# Output of a DFT surrogate for materials that may not exist

ML-r2SCAN+rVV10 run on non-crystalline Te0.45As0.3Ga0.17Fe0.08 (remark: a learned potential made the glass) finished: per-atom formation energy = -0.10 eV/atom
ML-r2SCAN+rVV10 run on non-crystalline Se0.52As0.27S0.21 (remark: a learned potential made the glass) finished: per-atom formation energy = 0.00 eV/atom
ML-r2SCAN+rVV10 run on a-Ni0.56Nb0.35Si0.09 (2.743 g/cc) (remark: a learned potential made the glass) finished: per-atom formation energy = -0.03 eV/atom
ML-r2SCAN+rVV10 run on non-crystalline Se0.37S0.28Ga0.24As0.11 (remark: a learned potential made the glass) finished: per-atom formation energy = -0.37 eV/atom